Estimated by a model fitted to DFT

[estimated r²SCAN+rVV10] Ti2O(10-10) [P-3m1] grown on ZnS(0001)A [P63mc] [4H polytype] (remark: this method failed a lab check: work of separation): work of separation = 2.69 J/m²
[estimated r²SCAN+rVV10] SrPd2(100) [Fd-3m] grown on CaGa2As2(10-14) [R-3m] (remark: this method failed a lab check: work of separation): work of separation = 1.56 J/m²
[estimated r²SCAN+rVV10] Ir3Ge7(110) [Im-3m] grown on Mo2N(101) [I41/amd]: work of separation = 4.33 J/m²
[estimated r²SCAN+rVV10] Fm-3m Co2MnAl(111) on P-3m1 MgO2H2(0001) (remark: this method failed a lab check: work of separation): work of separation = 0.62 J/m²
[estimated r²SCAN+rVV10] TaB(001) [Cmcm] grown on BaHfN2(001) [P4/nmm] (remark: this method failed a lab check: work of separation): work of separation = 2.01 J/m²
[estimated r²SCAN+rVV10] Zr2Ni(211) [I4/mcm] grown on HfN(100) [Fm-3m]: work of separation = 2.8 J/m²
[estimated r²SCAN+rVV10] P4/mbm YB4(110) on P-3m1 SnSe2(0001) (remark: this method failed a lab check: work of separation): work of separation = 2.71 J/m²
[estimated r²SCAN+rVV10] MgAg(110) [Pm-3m] grown on MgB2(10-11) [P6/mmm]: work of separation = 1.79 J/m²
[estimated r²SCAN+rVV10] C2/m Nb2Se(001) on I41/amd ThCl4(101) (remark: this method failed a lab check: work of separation): work of separation = 0.67 J/m²
[estimated r²SCAN+rVV10] MoP(0001) [P-6m2] grown on SrSnO3(001) [Pnma] (remark: this method failed a lab check: work of separation): work of separation = 3.15 J/m²
[estimated r²SCAN+rVV10] GaGeTe(0001) [R-3m] grown on Sr2PdO3(001) [Immm]: work of separation = 0.39 J/m²
[estimated r²SCAN+rVV10] HfN(100) [Fm-3m] grown on Sc4C3(100) [I-43d] (remark: this method failed a lab check: work of separation): work of separation = 2.96 J/m²
[estimated r²SCAN+rVV10] V(110)/ZnO(11−20) stack (remark: this method failed a lab check: a work of adhesion's change between two substrates): work of separation = 3.2 J/m²
[estimated r²SCAN+rVV10] Ta2AlC(0001) [P63/mmc] grown on MoS2(0001) [R3m] (remark: this method failed a lab check: work of separation): work of separation = 2.32 J/m²
[estimated r²SCAN+rVV10] HfMo2(111) [Fd-3m] grown on HoS(100) [Fm-3m]: work of separation = 2.5 J/m²
[estimated r²SCAN+rVV10] Pd(110) [Fm-3m] grown on TiSi(001) [Pnma]: work of separation = 3.96 J/m²